Task: estimate the ML-DD-RSH-CAM result for Al on Si's site in AgCuHgSiS4 in I-4 (remark: further charges may be stable).
Answer: transition level above valence band (0/-1) 0.57 eV

Task: estimate the ML-DD-RSH-CAM result for nitrogen replacing tellurium in stannite Cu2CdSnTe4 (remark: further charges may be stable).
Answer: transition level above valence band (0/-1) 0.07 eV

Task: estimate the ML-HSE06 result for V on In's site in ScInTe3 in C2/m (remark: further charges may be stable).
Answer: transition level above valence band (0/-1) 0.49 eV

Task: estimate the ML-HSE06 result for nitrogen replacing oxygen in barium antimonate (BaSb2O6) in P-31m (remark: further charges may be stable).
Answer: transition level above valence band (0/-1) 3.00 eV

Q: What does ML-r2SCAN with HSE06 band edges give for iron replacing tantalum in KTO (KTaO3) in C2/m (remark: further charges may be stable)?
A: The transition level above valence band (0/-1) is 1.85 eV.

Task: estimate the ML-r2SCAN+rVV10 with HSE06 band edges result for boron replacing silicon in silicon diselenide (SiSe2) in Ibam (remark: further charges may be stable).
Answer: transition level above valence band (0/-1) 0.87 eV

Task: estimate the ML-DD-RSH-CAM result for a sulfur monovacancy in SrBi2S6 in P-31m (remark: further charges may be stable).
Answer: transition level above valence band (0/-1) 1.69 eV

Q: What does ML-HSE06 give for iron replacing aluminum in Ag2Al2TeSe3 in C2 (remark: further charges may be stable)?
A: The transition level above valence band (0/-1) is 0.85 eV.